Estimated by a model fitted to DFT

Pm-3m YZn(110) on Fm-3m Co2MnSi(110) was studied in ML-r²SCAN+rVV10, where its work of separation equals 3.12 J/m2.